Estimates, from a fitted model

# ML-estimated second-order elastic constant C12 [GPa]; ML-estimated CTE [10⁻⁶ K⁻¹]; ML-estimated formation enthalpy [eV/atom]
ytterbium zirconium oxide (Yb2Zr2O7): 103, 8.3, -3.76
barium silver fluoride (BaAgF3): 45.4, 18.5, -2.89
GeTa: 117, 9.0, -0.33
Sb2WCl12: 8.2, 29.2, -0.89
TeCoNi: 58, 14.8, -0.14
Pt0.29Rh0.71: 207, 8.4, -0.02
Ti0.69V0.31 intermetallic: 99, 8.9, -0.01
Mg0.94Mn0.06O2H2: 44.5, 14.9, -1.88
hafnium aluminum vanadium oxide (Hf2Al3V7O26): 60, 2.3, -2.79
Ba0.98Mn0.02O2H2: 30.6, 17.0, -1.94
KCaIBr2: 11.0, 32.2, -2.11
Cs2AgBiH6: 13.3, 28.3, -0.11